# Machine-learning estimates (not first-principles results)

crystal	space group	method	estimated least direct gap [eV]
ScGeSe3	R-3	ML-r²SCAN	1.57
Ba$_{3}$O$_{9}$UZr$_{2}$	P-3m1, no. 164	ML-r²SCAN+U+rVV10	1.07